# Estimates from a network trained on simulations for real and hypothetical materials (not calculations)

| compound | space group | method | remark | result |
|---|---|---|---|---|
| Ba4Rh3RuO12 | R-3m | ML-r²SCAN+U | - | K 122 GPa |
| AgPb2Nb3O10 | I41/amd | ML-r²SCAN + SOC | - | conduction-band spin-splitting constant α 0.0000 eV Å |
| Mn4RuSi15 | P4/mmm | ML-r2SCAN | - | plasma frequency along the direction where it is lowest 1.55 eV |
| Fe3Ru9C2S4 | I4/mmm | ML-r2SCAN | - | maximum magnetic moment on an individual atom 3.17 Bohr magnetons |
| LaMgRh2 | Amm2 | ML-r2SCAN | - | vt 1.94 km s⁻¹ |
| MgHfPdAu | P4mm | ML-r2SCAN | - | r.m.s. Fermi speed 6.19 ×10⁵ m/s |
| RbNa4PO5 | C2/m | ML-r2SCAN | - | energy of the next conduction band above the lowest one 2.25 eV |
| Ba3BeW8O28 | Cmc21 | ML-r2SCAN | - | total magnetic moment per atom 0.000 Bohr magnetons per atom |
| NaMg2TeH12IrPt | C2/c | ML-r²SCAN shifted to the HSE06 gap | - | optical absorption edge at 1 μm⁻¹ (direct transitions only) 3.48 eV |
| Nd4Ce4O11 | P1 | ML-r2SCAN | 4f moments left out | largest sphere-integrated spin magnetisation 0.94 Bohr magnetons |
| Fr5Te3 | I4/m | ML-DD-r²SCANH with spin-orbit coupling | - | excess of the smallest direct bandgap over the fundamental bandgap at the DD-r2SCANH level 0.119 eV |
| YRu4Bi12 | Im-3 | ML-r2SCAN | - | interband ε2 at 0.75 eV 21.8 |